Q: What does ML-HSE06 give for amorphous gallium-silicon-antimony-tellurium-sulfur (11 at.% Ga, 15 at.% Si, 12 at.% Sb, 42 at.% Te and 20 at.% S) (remark: a learned potential made the glass)?
A: The estimated band gap excluding tail states is 1.8 eV.

Q: What does ML-r2SCAN give for AgO6SbTe in No. 74?
A: The ε(0) is 12.

Task: estimate the ML-r²SCAN+rVV10 result for amorphous B37.7Si6.1O30.9N25.3 (remark: a learned potential made the glass).
Answer: formation energy per atom -1.8 eV per atom

Task: estimate the ML model of the study of adsorption in HSE06 (starting from r²SCAN's structures) result for C2TiV(110) surface in No. 123.
Answer: ΔE_ads(OH) at the HSE06 level 0.1 eV

Q: What does ML-r²SCAN+rVV10 give for HfN5NaO17Ti in No. 12?
A: The ε(0) is 9.

Task: estimate the ML-HSE06 result for PdSe3Sr4 in No. 166.
Answer: estimated bandgap energy 1.4 eV

Task: estimate the ML-r2SCAN result for HfZr2N4 in Cmc21 (at 300 K).
Answer: phonon thermal conductivity of the isotopically pure crystal 9 W/m-K

Task: estimate the ML-HSE06 + SOC result for an In0.375Ga0.625As/AlAs heterostructure grown on InP(110) (remark: this method failed a lab check).
Answer: ΔEc (AlAs relative to In0.375Ga0.625As) 0.8 eV

Q: What does ML-r²SCAN+rVV10 give for the (0001) surface of InSn3Se4 in P63mc?
A: The specific surface energy is 0.2 J m⁻².

Q: What does ML-HSE06 give for O7Si2Tl2 in No. 12?
A: The estimated bandgap energy is 2.7 eV.

Q: What does ML-r²SCAN+U and HSE06 give for NaFePO4 in Pnma?
A: The electronic dielectric constant is 2.8.

Task: estimate the ML-r2SCAN result for FHS12Sn2 in No. 187.
Answer: E_form -0.3 eV per atom

Q: What does ML-r2SCAN give for FO4VZr in No. 12?
A: The mh* is 4 m_0.

Q: What does ML-r2SCAN give for amorphous Sn47Ga31Zn22 oxide (remark: a learned potential made the glass)?
A: The static relative permittivity εr is 14.

Q: What does ML-DD-RSH-CAM with spin-orbit coupling give for BeP4Si2Zn in No. 82?
A: The estimated bandgap energy is 2.0 eV.

Q: What does ML-r²SCAN+rVV10 give for monolayer GeS on RuO2(110)?
A: The energy per unit area to separate the interface into unrelaxed slabs is 2.1 J m⁻².

Q: What does ML-r²SCAN+rVV10 with HSE06 band edges give for C2/c SrSiO3(11-1) on I4/mcm BaTe2(112)?
A: The ΔEv (SrSiO3 relative to BaTe2) is -4.0 eV.

Task: estimate the ML-r2SCAN result for TbAl3 in P63/mmc.
Answer: bulk modulus B0 81 GPa

Task: estimate the ML-r²SCAN with hybrid band edges result for amorphous Zr0.9Si0.1O2 on InP (remark: a learned potential made the glass; this method failed a lab check).
Answer: conduction band offset (barrier for electrons) 2.2 eV

Q: What does ML-r²SCAN+rVV10 give for R-3m Bi(01-12) on Ia-3 Gd2O3(110) (remark: this method failed a lab check)?
A: The interfacial work of separation is 0.5 J m⁻².

Q: What does ML-r2SCAN give for Al5C5V2(0001) surface in No. 194?
A: The work function is 3.3 eV.

Q: What does ML-r2SCAN give for a single zirconium impurity atom in titanium (Ti) in No. 194?
A: The enthalpy of solution from the pure element is 0.3 eV.

Task: estimate the ML-r2SCAN result for the (122) surface of LiPd5Cd4 in P-1.
Answer: specific surface energy 1.1 J m⁻²

Task: estimate the ML-r2SCAN result for a neutral lattice vacancy (VCo) in fcc cobalt (under cobalt-rich conditions).
Answer: energy of formation 1.9 eV